Machine-learning estimates, not calculations

I41/amd Zr9S2(101) on P-31m Ta2N(10-10) by ML-estimated r²SCAN+rVV10 -> interface separation energy 4.34 J/m²
P-3m1 Ac2O3(0001) on Pm-3m BaSnO3(100) by ML-estimated r²SCAN+rVV10 -> interface separation energy 1.8 J/m²